Estimates for ideal, clean interfaces

P-3m1 Sb2Te(0001) on Fm-3m K2Te(111)
functional: estimated r2SCAN+rVV10
remark: this method failed a lab check: work of separation
ideal work of separation: 0.21 J m-2

Pm-3m YbPd(111) on P4/mmm TiAl(110)
functional: estimated r2SCAN+rVV10
ideal work of separation: 3.09 J m-2